Machine-learning estimates, not calculations

P4/mbm Ta3B2(100) on I41/a SrWO4(101) by ML-predicted r2SCAN+rVV10 (remark: this method failed a lab check: work of separation) => work of separation 1.26 J/m²
In(001) [I4/mmm] on top of Ni(111) [Fm-3m] by ML-predicted r2SCAN+rVV10 => work of separation 2.52 J/m²
Ti2O(10-10) [P-3m1] on top of Ti5Si4(001) [P41212] by ML-predicted r2SCAN+rVV10 => work of separation 4.42 J/m²
P63/mmc Ti2AlN(0001) on Pm-3m PrCd(110) by ML-predicted r2SCAN+rVV10 => work of separation 2.79 J/m²
YP(100) [Fm-3m] on top of PtS(112) [P42/mmc] by ML-predicted r2SCAN+rVV10 (remark: this method failed a lab check: work of separation) => work of separation 1.7 J/m²
Pd7Se4(010) [P21212] on top of Ti2InN(0001) [P63/mmc] by ML-predicted r2SCAN+rVV10 => work of separation 4.23 J/m²
C2/c Cu6Sn5(001) on Fm-3m CoSi2(110) by ML-predicted r2SCAN+rVV10 => work of separation 2.38 J/m²
CrSb(0001) [P63/mmc] on top of NiAl(111) [Pm-3m] by ML-predicted r2SCAN+rVV10 => work of separation 4.65 J/m²
SbI3(10-11) [R-3] on top of HfO2(001) [P42/nmc] by ML-predicted r2SCAN+rVV10 => work of separation 0.43 J/m²
Ta2AlC(0001) [P63/mmc] on top of NaN3(11-20) [R-3m] by ML-predicted r2SCAN+rVV10 (remark: this method failed a lab check: work of separation) => work of separation 0.82 J/m²
P63/mmc Ti(0001) on C2/m Hf2Te(001) by ML-predicted r2SCAN+rVV10 => work of separation 2.48 J/m²
Na(110)–FeSi-structured CoSi(110) interface by ML-predicted r2SCAN+rVV10 (remark: this method has passed no lab check, and failed one on pairs that react) => work of separation 1.5 J/m²